ML-r2SCAN+rVV10 and PBEsol+U predicts that ordered MnSbBr0.5Cl0.5O2 (C2) has a static dielectric constant ε0 of 14. ML-r2SCAN+U and HSE06 gives RbCo(HCO2)3 (P6322) an optical dielectric constant of 2.4. ML-r²SCAN predicts that MgPd2Ga9 (I41/amd) has an estimated energy band gap of 0.0 eV. ML-r²SCAN gives C13H11ClN2O7 (P-1) an effective hole mass of 11 mₑ. ML-r²SCAN gives Al and Mn on each other's sites in ThMnAl4 (P-62m) (charge: 0) a formation energy of a close antisite pair of 0.6 eV. ML-RPBE predicts that the (10-10) surface of HfZrBiP (P-6m2) has a DFT-RPBE adsorption energy E_ads of H of -0.7 eV. ML-r²SCAN predicts that LaRh2Hf5 (Immm) has a compression modulus of 106 GPa. ML-r²SCAN gives the Al host with Be solute at T = 500 K a Gibbs energy of GB segregation of -0.4 eV. ML-r2SCAN+rVV10 and HSE06 gives ordered K0.5Na0.5MgHF2 (P4/mmm) a static dielectric constant ε0 of 7. ML-r²SCAN predicts that Ga5NiAg (C2/c) has an intraband plasma frequency of 5.7 eV. ML-r²SCAN gives Ba2YS (P-3m1) a formation energy from the elements of -1.1 eV per atom. ML-r²SCAN predicts that CaSc2Ru (P4/mmm) has an estimated energy band gap of 0.0 eV. ML-r2SCAN with HSE06 band edges gives RhBi on a Si (110) substrate (remark: this method failed a lab check) an electron injection barrier of 0.6 eV. ML-r2SCAN on a learned potential's paths predicts that Ba vacancy diffusion in orthorhombic BaSiO3 (ion charge: 2, path: the easiest) has an Em of 1.0 eV. ML-r2SCAN+U predicts that ZnV3O(AsO4)3 (P21) has an estimated energy band gap of 1.4 eV. ML-r2SCAN with HSE06 band edges gives a Ga-for-Cu substitution in Cu2ZnGeSe4 (I-42m) (remark: further charges may be stable) a (0/+1) defect level above the top of the valence band of 0.7 eV.